Within ML-r²SCAN with hybrid band edges, a 4H-SiC channel with an a-Mg0.9Si0.1O1.1 dielectric (remark: a learned potential made the glass; this method failed a lab check) is found to have an electron tunneling barrier of 0.2 eV.
a GaN channel with an a-Ba0.9Al0.1O1.05 dielectric was studied in ML-r²SCAN with hybrid band edges (remark: a learned potential made the glass; this method failed a lab check), where its electron tunneling barrier equals 0.9 eV.
Within ML-r²SCAN with hybrid band edges, a GaN channel with an a-P0.8Si0.2O2.06N0.23 dielectric (remark: a learned potential made the glass; this method failed a lab check) is found to have an electron tunneling barrier of 4.5 eV.
Within ML-r²SCAN with hybrid band edges, amorphous La0.9Sc0.1O1.09N0.27 on GaN (remark: a learned potential made the glass; this method failed a lab check) is found to have an electron tunneling barrier of 0.9 eV.
Within ML-r²SCAN with hybrid band edges, amorphous Si0.7Nb0.3O2.15 on GaN (remark: a learned potential made the glass; this method failed a lab check) is found to have an electron tunneling barrier of 1.9 eV.
a GaN channel with an a-Ta0.6Gd0.4O2.1 dielectric was studied in ML-r²SCAN with hybrid band edges (remark: a learned potential made the glass; this method failed a lab check), where its electron tunneling barrier equals 1.6 eV.
Within ML-r²SCAN with hybrid band edges, a SiGe channel with an a-Ga0.9Be0.1O1.45 dielectric (remark: a learned potential made the glass; this method failed a lab check) is found to have an electron tunneling barrier of -0.1 eV.
a 4H-SiC channel with an a-Al0.9Si0.1O1.55 dielectric was studied in ML-r²SCAN with hybrid band edges (remark: a learned potential made the glass; this method failed a lab check), where its electron tunneling barrier equals 1.1 eV.
Within ML-r²SCAN with hybrid band edges, a SiGe channel with an a-Ti0.9B0.1O1.95 dielectric (remark: a learned potential made the glass; this method failed a lab check) is found to have an electron tunneling barrier of 0.5 eV.
Within ML-r²SCAN with hybrid band edges, a 4H-SiC channel with an a-Nb0.7Ta0.3O2.5 dielectric (remark: a learned potential made the glass; this method failed a lab check) is found to have an electron tunneling barrier of -0.1 eV.
Within ML-r²SCAN with hybrid band edges, amorphous Nb0.6Zr0.4O2.3 on GaN (remark: a learned potential made the glass; this method failed a lab check) is found to have an electron tunneling barrier of 0.9 eV.
Within ML-r²SCAN with hybrid band edges, amorphous Ge0.6Zr0.4O2 on monolayer WS2 (remark: a learned potential made the glass; this method failed a lab check) is found to have an electron tunneling barrier of 0.9 eV.